Surrogate-model predictions

When a R-3m Ca2PI(0001)/P21/m PbTi3O7(001) stack is calculated with estimated r2SCAN+rVV10, the work of separation (WoS) is 0.24 J/m².